Y3GaSe [Cmcm], (130) surface; ML-BEEF-vdW, on RPBE's structures; adsorption energy of CO by BEEF-vdW -2.14 eV
LaCo3 [P-6m2], (0001) surface; ML-r2SCAN meta-GGA; adsorption energy of H by r2SCAN -0.69 eV
(104) Mo2WC3 surface [P4/mmm, no. 123]; an ML model of the study of adsorption in HSE06 (starting from r²SCAN+rVV10's structures); adsorption energy of S by HSE06 -2.24 eV
(010) Ga3Co2Pr3 surface [Cmcm, no. 63]; ML-RPBE; adsorption energy of H by RPBE -0.45 eV